Surrogate-model predictions

Calculations on a complex of Cl at an interstitial site and interstitial F at nearest-neighbour separation in silicon with ML-predicted HSE06 (remark: shallow levels aren't counted) yield a +2/0 charge-state transition energy above the VBM of 0.22 eV. With ML-estimated HSE06, we obtain for Be on Ga's site next to Te on N's site in wurtzite GaN (remark: shallow levels aren't counted) a location of ε(+1/0) above the valence band edge of 0.81 eV. With estimated HSE06, we obtain for Ca on Hf's site next to interstitial C in monoclinic HfO2 (P21/c) (remark: shallow levels aren't counted) a thermodynamic -2/-3 level above the valence band of 4.19 eV. Calculations on the nearest-neighbour configuration of interstitial Cu and an extra F atom between lattice sites in low quartz (SiO2) with ML-estimated HSE06 (remark: shallow levels aren't counted) yield a 0/-2 level, VBM-referenced of 6.74 eV. Calculations on a nearest-neighbor pair of a Ta atom occupying a Zn site and Cl substituting for Se in zinc-blende ZnSe with surrogate HSE06 (remark: shallow levels aren't counted) yield a transition level above valence band (+2/+1) of 1.64 eV. With ML-HSE06, we obtain for Li on Zn's site next to Na on In's site in crystalline InGaZnO4, with Ga and Zn ordered in rows (remark: shallow levels aren't counted) a -1/-2 charge-state transition energy above the VBM of 1.05 eV. Calculations on a nearest-neighbor pair of a N interstitial and an extra, interstitial Fe atom in anatase TiO2 with ML-predicted HSE06 (remark: shallow levels aren't counted) yield a +5/+4 thermodynamic level (from VBM) of 1.48 eV. Calculations on a S_As substitution paired with a chromium interstitial in zinc-blende GaAs (F-43m) with ML-estimated HSE06 (remark: shallow levels aren't counted) yield a transition level above valence band (+2/+1) of 0.5 eV. Calculations on vanadium in an interstitial position next to Mg on a lattice site in C (Fd3̄m) with ML-predicted HSE06 (remark: shallow levels aren't counted) yield an acceptor level (0/1-) above Ev of 3.66 eV. Calculations on Be on C's site next to vanadium (V, which isn't a vacancy) on Si's site in 4H-SiC (P63mc) with ML-estimated HSE06 (remark: shallow levels aren't counted) yield a (0/1-) charge transition level above the VBM of 1 eV. With estimated HSE06, we obtain for the nearest-neighbour configuration of Mo occupying one Al site and one Nb atom in place of a host Al atom in wurtzite AlN (remark: shallow levels aren't counted) a -1/-2 level relative to the VBM of 5.37 eV.